## As₆SiSe₅ in C2/m, No. 12
ML-r²SCAN results
ħω_p: 1.74 eV

## AgPr₄LiO₈ in Cmmm, No. 65
ML-r²SCAN results
remark: without LO-TO splitting
maximum zone-center phonon frequency (no LO-TO splitting): 660 cm^-1